Machine-learning estimates, not calculations

molybdenum dioxide (001) (P4$_2$/mnm)/indium monotelluride (100) (Fm$\bar{3}$m) interface by ML-predicted r2SCAN+rVV10 -> work of separation 0.9 J m⁻²
P6/mmm SrPd5(0001) on Fm-3m TaC(100) by ML-predicted r2SCAN+rVV10 -> work of separation 2.9 J m⁻²
P4/mmm MnIr(110) on P-3m1 AgScSe2(10-12) by ML-predicted r2SCAN+rVV10 (remark: this method failed a lab check: work of separation) -> work of separation 2.1 J m⁻²
R-3c Ni3C(01-12) on P-6m2 WC(11-20) by ML-predicted r2SCAN+rVV10 -> work of separation 4.5 J m⁻²
V$_3$Sb(110) (Pm$\bar{3}$n)/scandium monogermanide (001) (Cmcm) interface by ML-predicted r2SCAN+rVV10 -> work of separation 3.6 J m⁻²
titanium monosilicide (210) (Pnma)/magnesium orthosilicate (010) (Pnma) interface by ML-predicted r2SCAN+rVV10 (remark: this method failed a lab check: work of separation) -> work of separation 1.5 J m⁻²
Fm-3m Rh(111) on F-43m BeSe(111)A by ML-predicted r2SCAN+rVV10 (remark: this method failed a lab check: work of separation) -> work of separation 1.9 J m⁻²
molybdenum phosphide (10$\bar{1}$0) (P$\bar{6}$m2)/yttrium fluoride (010) (Pnma) interface by ML-predicted r2SCAN+rVV10 (remark: this method failed a lab check: work of separation) -> work of separation 0.3 J m⁻²